Calculated results with some random noise added

## beta-gallium(III) oxide, complex of Li on the Ga site and Ca on the Ga site
approximate HSE06 results
E_CBM - E(−/0): 2.67 eV

## bromellite (beryllia), complex of Li on the Be site and Li on the Be site
approximate HSE06 results
E_CBM - E(2−/−): 7.32 eV

## α-quartz silicon dioxide (space group P3_221, No. 154), complex of an interstitial H atom and Al on the Si site
approximate HSE06 results
remark: Al_Si–H_i(-2) is lower with its parts further apart
E_CBM - E(2−/0): 0.86 eV

## hexagonal lanthana, Ge on the La site
approximate HSE06 results
E_CBM - E(3−/−): 0.32 eV

## m-hafnia, complex of Si on the Hf site and Sc on the Hf site
approximate HSE06 results
remark: the host may rearrange around Sc_Hf–Si_Hf(+1)
E_CBM - E(0/+): 5.19 eV

## monoclinic zirconium dioxide, complex of a Zr-site vacancy and Si on the Zr site
approximate HSE06 results
remark: the host may rearrange around Si_Zr–v_Zr(0); Si_Zr–v_Zr(-4) may not be converged
E_CBM - E(4−/0): 3.41 eV

## α-Al2O3 (space group R-3c), Ca on Al's site next to Y on Al's site
approximate HSE06 results
E_CBM - E(−/0): 6.81 eV

## zincblende zinc sulphide (space group F-43m, No. 216), sulfur divacancy
approximate HSE06 results
E_CBM - E(0/2+): 2.04 eV

## hexagonal boron nitride, complex of Si on the B site and C on the B site
approximate HSE06 results
E_CBM - E(+/2+): 2.94 eV